These calculated values have been blurred a little, so none is exact

Task: estimate the approximate HSE06 result for the N_i-O_i pair in diamond cubic Si (space group Fd-3m).
Answer: binding energy for N_i(+1) + O_i(0) → N_i–O_i(+1) 1.56 eV

Task: estimate the approximate HSE06 result for one Sb atom in place of a host Sn atom adjacent to the N-on-O substitution in rutile SnO2 (space group P42/mnm).
Answer: +1/0 charge-state transition energy above the VBM 1.97 eV

Q: What does approximate HSE06 give for Ge on Y's site next to Zr on Y's site in bixbyite Y2O3 (remark: some electrons of Ge_Y(-2) may be the host's own)?
A: The binding energy (positive if they attract) (Ge_Y(-2) + Zr_Y(0) → Ge_Y–Zr_Y(-2)) is 0.95 eV.

Task: estimate the approximate HSE06 result for the C_O-Fe_Ga complex in monoclinic Ga2O3.
Answer: transition level below conduction band (+1/0) 1.9 eV

Q: What does approximate HSE06 give for the 1NN complex of Zr at a site normally held by Hf with Ti at a site normally held by Hf in m-HfO2?
A: The CBM-referenced depth of ε(-1/-2) is 0.07 eV.

Q: What does approximate HSE06 give for Hf at a site normally held by Si as a nearest neighbour of the O_i defect in β-Si3N4?
A: The binding energy (positive if they attract) (Hf_Si(0) + O_i(0) → Hf_Si–O_i(0)) is 1.06 eV.

Q: What does approximate HSE06 give for the Ga_Ti substitutional defect as a nearest neighbour of an extra H atom between lattice sites in rutile TiO2 (remark: sensitive to the host's soft mode)?
A: The stabilization energy of the pair in Ga_Ti(-1) + H_i(0) → Ga_Ti–H_i(-1) is 0.34 eV.

Q: What does approximate HSE06 give for substitutional boron on the silicon sublattice next to a vacant carbon site in 3C-SiC (remark: at or just beyond a band edge in HSE06)?
A: The E_C − ε(+1/0) is -0.33 eV.

Task: estimate the approximate HSE06 result for a complex of F on the O site and Nb substituting for Zr in monoclinic ZrO2.
Answer: association energy for F_O(+1) + Nb_Zr(+1) → F_O–Nb_Zr(+2) -0.71 eV

Task: estimate the approximate HSE06 result for mobile interstitial Au in charge state -1 in zircon, ZrSiO4.
Answer: energy barrier for diffusion (excluding formation) (along [0 0 1]) 0.43 eV

Q: What does approximate HSE06 give for Y occupying one Hf site and Sr occupying one Hf site side by side in HfZrO4 (space group Pc) (an ordered alloy)?
A: The -1/-3 level, VBM-referenced is 1.4 eV.

Q: What does approximate HSE06 give for a F atom occupying an O site next to a H atom at an interstitial site in cubic Sc2O3 (space group Ia-3)?
A: The binding energy of the neutral pair is 3.71 eV.

Task: estimate the approximate HSE06 result for one H atom in an interstitial position immediately neighbouring the Si monovacancy in alpha-quartz SiO2.
Answer: energy of the +1/0 transition below the conduction band bottom 5.54 eV

Q: What does approximate HSE06 give for a Li_Al substitution paired with a Zn_Al substitution in wurtzite AlN (space group P63mc)?
A: The charge-conserving binding energy for Li_Al(-1) + Zn_Al(-1) → Li_Al–Zn_Al(-2) is -0.51 eV.

Task: estimate the approximate HSE06 result for the nearest-neighbour configuration of Y substituting for Al and N substituting for O in corundum (Al2O3) (remark: the host may rearrange around N_O–Y_Al(+3)).
Answer: E_C − ε(+3/+1) 7.37 eV

Task: estimate the approximate HSE06 result for the nearest-neighbour pair of O at an interstitial site and an interstitial O atom in crystalline InGaZnO4, with Ga and Zn ordered in rows.
Answer: charge-neutral pair binding energy -0.34 eV